| compound | functional | remark | n-type Schottky barrier [eV] |
|---|---|---|---|
| SrPd₂(111) [Fd3̄m]/TiO₂(101) [I4₁/amd] | ML-r2SCAN+rVV10 with HSE06 band edges | this method failed a lab check | 0.09 |
| HfSiS(001) [P4/nmm]/Zn₂SnO₄(101) [Imma] [spinel (111)] | ML-r2SCAN+rVV10 with HSE06 band edges | this method failed a lab check | 1.26 |
| TiSb₂(101) [I4/mcm]/Bi₁₂GeO₂₀(100) [I23] | ML-r2SCAN+rVV10 with HSE06 band edges | this method failed a lab check | 0.69 |
| Cu₃Ge(100) [Pmmn]/ScAlO₃(001) [Pnma] | ML-r2SCAN+rVV10 with HSE06 band edges | this method failed a lab check | 3.00 |